Output of a DFT surrogate for known or invented materials.

NPt₂Te (I4̄2d) by ML-G0W0 with spin-orbit coupling -> estimated bandgap 0.3 eV
Cu₃KTe₂ (C2/m), zinc at the copper position (Zn(Cu)) by ML-r2SCAN with HSE06 band edges (remark: further charges may be stable) -> transition level ε(+1/0) measured from the VBM 0.8 eV
Al2Se2S (Pnma), P on S's site, in the growth that favours it most by ML-r2SCAN+rVV10 with HSE06 band edges (remark: further charges may be stable) -> E_form (EF at midgap) 0.8 eV
amorphous Si80La20 oxynitride with 12% N by ML-r2SCAN+rVV10 (remark: a learned potential made the glass) -> Young modulus 81 GPa
Gd2Hg4Te6S (Cm), Pt on S's site by ML-HSE (remark: further charges may be stable) -> transition level ε(+1/0) measured from the VBM 0.2 eV
stillwellite-type BLaO₅Si (P3₁), oxygen monovacancy (V(O)), under the most favorable growth conditions for the defect by ML-r2SCAN with HSE06 band edges (remark: further charges may be stable) -> E_form (EF at midgap) 1.3 eV
As₃Ca₂Rh₄Sb (P4̄m2) by ML-r²SCAN -> plasma energy 3.7 eV
film of a-Ca₂La₂O₅ on Ge by ML-r2SCAN with hybrid band edges, after melting in r2SCAN (remark: this method failed a lab check) -> conduction band step from the semiconductor to the insulator 2.5 eV
O₄₈SbSr₇W₁₆ (P1) by ML-r2SCAN+U -> effective hole mass 10 m0
Na2Li3Be5B5O15 (P-1) by ML-r²SCAN -> effective hole mass 10 m0
CrPtTe₃ (R3̄) by ML-r2SCAN+rVV10 -> bulk elastic modulus 62 GPa
IrMg₂Ni₃ (R3̄m) by ML-r²SCAN -> plasma energy 4.1 eV